1. TlSrSeCl [R3m, #160]: ML-r2SCAN+rVV10 hole mass 0.80 m_e
2. CeAg4W3Cl24 [P1, #1]: ML-r2SCAN+U+rVV10 hole mass 5.7 m_e
3. Rb4Mn3Cl10 [I4/mmm, #139]: ML-r2SCAN+U+rVV10 hole mass 6.5 m_e
4. NaCaMg2(BO3)2Cl [Cm, #8]: ML-r²SCAN hole mass 4.5 m_e
5. Pa2PtO7 [R-3m, #166]: ML-r²SCAN hole mass 1.92 m_e
6. CeH2S [R3m]: ML-r²SCAN hole mass 1.77 m_e
7. RaZr2O5 [C2/m, #12]: ML-r²SCAN hole mass 3.7 m_e
8. SrHCl2 [C2/m]: ML-r2SCAN+rVV10 hole mass 3.8 m_e
9. DyRuW2O9 [R-3c, #167]: ML-r²SCAN hole mass 9.8 m_e
10. FeN4H8Cl2 [C2/m, #12]: ML-r2SCAN+rVV10 hole mass 17.9 m_e
11. Cs2NaAsO4 [P21/c, #14]: ML-r²SCAN hole mass 15.7 m_e
12. CsCeS2F [P21/m, #11]: ML-r2SCAN+rVV10 hole mass 4.3 m_e